Surrogate-model predictions

trigonal germanium dioxide (01-11) grown on Ca<sub>3</sub>SnO(110) / ML-predicted r²SCAN+rVV10 / work of separation 3 J/m²
tungsten carbide (10-10) grown on Nb<sub>5</sub>Se<sub>4</sub>(100) / ML-predicted r²SCAN+rVV10 / work of separation 1.3 J/m²
P21/m Ta2Se3(10-1) on Cmc21 Sr2Nb2O7(010) / ML-predicted r²SCAN+rVV10 (remark: this method failed a lab check: work of separation) / work of separation 0.3 J/m²
Hf<sub>2</sub>Ge(112) grown on CsS(010) / ML-predicted r²SCAN+rVV10 (remark: this method failed a lab check: work of separation) / work of separation 2.2 J/m²
Fm-3m Al(111) on I41/amd Mo2N(001) / ML-predicted r²SCAN+rVV10 / work of separation 2.8 J/m²
scandium digermanide (010) grown on LiGa(111) / ML-predicted r²SCAN+rVV10 / work of separation 1.4 J/m²
P-3m1 CaO2H2(0001) on P-3m1 BaMg2Sb2(0001) / ML-predicted r²SCAN+rVV10 / work of separation 0.6 J/m²
titanium disilicide (111) (Fddd) grown on strontium(0001) / ML-predicted r²SCAN+rVV10 / work of separation 1.9 J/m²
rock salt-structured niobium nitride (110)–vanadium(110) interface / ML-predicted r²SCAN+rVV10 (remark: this method has passed no lab check, and failed one on pairs that react) / work of separation 4.7 J/m²
CaMg<sub>2</sub>As<sub>2</sub>(0001) grown on arsenic trisulfide (010) / ML-predicted r²SCAN+rVV10 / work of separation 0.5 J/m²
Pnma Nb2C(100) on Pca21 HfO2(110) / ML-predicted r²SCAN+rVV10 (remark: this method failed a lab check: work of separation) / work of separation 3.4 J/m²
Ti<sub>6</sub>O(0001) grown on titanium nitride (100) / ML-predicted r²SCAN+rVV10 / work of separation 3.1 J/m²
P63/mmc Re(0001) on Pnnm InS(100) / ML-predicted r²SCAN+rVV10 (remark: this method failed a lab check: work of separation) / work of separation 1.8 J/m²
Pb(001) on Ru-ended RuSi(111) (caesium chloride structure) / ML-predicted r²SCAN+rVV10 (remark: this method has passed no lab check, and failed one on pairs that react) / work of separation 2 J/m²
tetragonal germanium dioxide (110) grown on actinium oxychloride (001) / ML-predicted r²SCAN+rVV10 / work of separation 0.7 J/m²
P63/mmc Co(0001) on P42/mnm RuO2(110) / ML-predicted r²SCAN+rVV10 / work of separation 2.5 J/m²